Task: estimate the ML-r2SCAN with HSE06 band edges result for a C-for-O substitution (C(O)) in Li4UO5 [I4/m, tetragonal] (remark: further charges may be stable).
Answer: (0/−) level relative to the valence band maximum 2.77 eV

Q: What does ML-HSE give for a N-for-S substitution (N(S)) in zinc disulfide [C2/c, monoclinic] (remark: further charges may be stable)?
A: The (0/−) level relative to the valence band maximum is 0.64 eV.

Q: What does ML-HSE give for Ca on P's site in AgP15 [P-1] (remark: further charges may be stable)?
A: The (0/−) level relative to the valence band maximum is 0.62 eV.

Q: What does ML-r2SCAN+rVV10 with HSE06 band edges give for C on As's site in Ba(AsF6)2 [P1] (remark: further charges may be stable)?
A: The (0/−) level relative to the valence band maximum is 4.04 eV.

Q: What does ML-HSE give for a vacant Cu site (Va(Cu)) in Cu2ZnGeO4 [I-42m, tetragonal] (remark: further charges may be stable)?
A: The (0/−) level relative to the valence band maximum is 0.30 eV.

Task: estimate the ML-HSE result for a Ni-for-In substitution (Ni(In)) in indium oxide [R-3c, rhombohedral] (remark: further charges may be stable).
Answer: (0/−) level relative to the valence band maximum 1.52 eV

Q: What does ML-r2SCAN with HSE06 band edges give for the Cu self-interstitial (Cu(i)) in YCuO2 [R-3m, rhombohedral] (remark: further charges may be stable)?
A: The (0/−) level relative to the valence band maximum is 2.92 eV.

Q: What does ML-r2SCAN with HSE06 band edges give for Sr on Rb's site in Rb2TlBO3 [P213] (remark: further charges may be stable)?
A: The (0/−) level relative to the valence band maximum is 3.53 eV.